According to ML-HSE06, MoO7Si2 (P4/mnc) has an electronic permittivity of 2.80.
According to ML-r2SCAN, Y2Ni4AgAs3 (P-4m2) has a bulk modulus of 132 GPa.
According to ML-r2SCAN with HSE06 band edges, TiPdGe in contact with c-BN(001) (remark: this method failed a lab check) has an electron barrier of 3.09 eV.
At the ML-r2SCAN+rVV10 level, a (001)-oriented I5InMn2 surface (I4/mcm) shows an ionization potential of 5.69 eV.
According to ML-r2SCAN+rVV10, Br4ClIPr2 (Imm2) has a mean electron effective mass of 1.56 electron masses.
According to ML-r2SCAN with HSE06 band edges, a H(C) center in C6H18SSi2 (C2/c) (at the allowed chemical potentials that minimize its formation energy) (remark: further charges may be stable) has a formation energy with Fermi level in mid gap of 1.36 eV.
According to ML-HSE06, a (100)-oriented H4Mg4NNa5S17Sn5 surface (I-4m2) (from the bulk band edges) has an ionization potential of 6.21 eV.
At the ML-r2SCAN+rVV10 level, Pnma Sb2Se3(100) on R-3 In6WO12(0001) (remark: this method failed a lab check) shows a work of separation of 0.39 J/m².
According to ML-r2SCAN with HSE06 band edges, an Al(Sn) center in Al3MgN5Sn (C2221) (at the allowed chemical potentials that minimize its formation energy) (remark: further charges may be stable) has a formation energy with Fermi level in mid gap of 0.51 eV.
According to ML-r2SCAN, Mg and K on each other's sites in K11Mg2Si10 (C2/m) (charge: 0) has an energy to exchange two nearby atoms of 0.96 eV.
According to ML-r2SCAN+rVV10, a ThRh3(110)/PtSi(011) junction (remark: this method failed a lab check) has a work of separation of 4.23 J/m².
At the ML-r2SCAN level, As3Ba2Ti (C2/m) shows a predicted band gap of 0.00 eV.
According to ML-r2SCAN with HSE06's shift, amorphous Hf43Sr29Si28 oxide (remark: a learned potential made the glass; this method failed a lab check) has a predicted Tauc gap of 5.83 eV.
At the ML-r2SCAN level, a (021)-oriented Al3Zn surface (Cmcm) shows a surface energy of 0.87 J/m².
According to ML-r2SCAN+rVV10, a Pt(111)/matlockite-structured LaOBr(001) stack (remark: this method failed a lab check) has a work of separation of 0.49 J/m².
At the ML-r2SCAN+U level, Zn3Mo2O8(TeO3) (C2/m) (remark: without LO-TO splitting) shows a highest zone-center phonon frequency of 964 cm⁻¹.
At the ML-r2SCAN level, Ca2(VO4)Cl (Pbcm) shows an electronic permittivity of 3.33.
At the ML-r2SCAN on a learned potential's paths level, aluminum vacancy migration in Al2O11Si4 (P-1) (ion charge: 2, path: the easiest) shows a migration barrier of 1.71 eV.
At the ML-r2SCAN+rVV10 with HSE06 band edges level, a Pd(111)/GeO2(110) (rutile type) stack shows an electron barrier of 0.92 eV.
At the ML-r2SCAN+rVV10 level, a (001)-oriented BrRhSe surface (Pmmn) shows a work function of 5.87 eV.
According to ML-HSE06, a F(Se) center in ordered Sn0.75Ge0.25Se (Pm) (remark: further charges may be stable) has a transition level above valence band (+1/0) of 0.98 eV.
At the ML-HSE06 level, Br2CsK2ORb (P-1) shows a formation energy of -1.48 eV per atom.
According to ML-r2SCAN, Mn12SnTe3AsP7 (Fmmm) has a resistivity at 300 K of 89 μΩ cm.
According to ML-HSE06 + SOC, the Ga0.1875In0.8125As/GaP0.9375As0.0625 heterojunction, strained to InP (001) (remark: this method failed a lab check) has a hole barrier from the first layer into the second of 0.13 eV.